Surrogate-model predictions

## alpha-Al2O3, O_i interstitial beside a Be_Al substitution
ML-HSE06 results
binding energy (attraction positive) for Be_Al(+1) + O_i(+1) → Be_Al–O_i(+2): 1.21 eV

## bixbyite In2O3, nearest-neighbour configuration of a single Se atom replacing O and a single S atom replacing O
ML-predicted HSE06 results
remark: shallow levels aren't counted
transition level above valence band (+2/0): 1.76 eV

## rutile GeO2, nearest-neighbour configuration of substitutional Mg on the Ge site and Be at an interstitial site
surrogate HSE06 results
neutral complex dissociation energy: 7.89 eV

## CdTe (F-43m), interstitial F diffusion, zinc-blende, charge +1
ML-estimated r2SCAN results
rate-limiting migration barrier: 0.78 eV

## β-Ga2O3, C on O's site next to interstitial K
estimated HSE06 results
remark: shallow levels aren't counted
+3/+1 transition level relative to the CBM (downward): 2.2 eV

## zinc-blende SiGe (F-43m), S substituting for Si adjacent to substitutional P on the Si site, an ordered alloy
ML-HSE06 results
energy gain upon P_Si(+1) + S_Si(0) + e⁻ → P_Si–S_Si(0): 0.35 eV

## Hf0.5Zr0.5O2 in hafnia's polar orthorhombic form, with Hf and Zr in alternate (001) planes, Sc(i), q = +3
surrogate r2SCAN results
energy barrier for diffusion (excluding formation): 2.34 eV

## bulk hexagonal BN, vacancy on the B site beside substitutional Hf on the B sublattice
ML-predicted HSE06 results
pair binding energy (Hf_B(+1) + v_B(0) → Hf_B–v_B(+1)): 3.23 eV